LiTl2At3 in I4/mmm by ML-r2SCAN+rVV10 → VB1–VB2 splitting 0.30 eV
CaSc4Ge3O13 in P6_3 by ML-r2SCAN meta-GGA → VB1–VB2 splitting 0.00 eV
CsAg2Pb2Br7 in P2 by ML-r2SCAN+rVV10 → VB1–VB2 splitting 0.13 eV
NaTlW2O7 in P-1 by ML-r2SCAN meta-GGA → VB1–VB2 splitting 0.19 eV